## BiTbTe₃ (Cmc2₁, #36)
ML-r²SCAN shifted to the HSE06 gap with spin–orbit coupling results
double refraction for 589 nm light: 0.5

## Pu₂Mn₂Al₂O₃Cl₈ (P6₃/m, #176)
ML-r²SCAN shifted to the HSE06 gap with spin–orbit coupling results
double refraction for 589 nm light: 0.04

## Rb3NpTe4 (P2/c)
ML-r²SCAN+rVV10 shifted to the HSE06 gap results
double refraction for 589 nm light: 0.5

## MgCuO3 (P-1)
ML-r²SCAN+U shifted to the HSE06 gap results
double refraction for 589 nm light: 1.3

## CaMn₄Cd₂O₇ (P1̄, #2)
ML-r²SCAN+U shifted to the HSE06 gap results
double refraction for 589 nm light: 0.06

## In₂NpI₂Br₄ (C2/m, #12)
ML-r²SCAN+rVV10 shifted to the HSE06 gap results
double refraction for 589 nm light: 0.17

## KAg₂CrF₆ (R3̄, #148)
ML-r²SCAN shifted to the HSE06 gap results
double refraction for 589 nm light: 0.014

## FeIn₇V₈O₂₈ (P1, #1)
ML-r²SCAN+U results
double refraction for 589 nm light: 0.3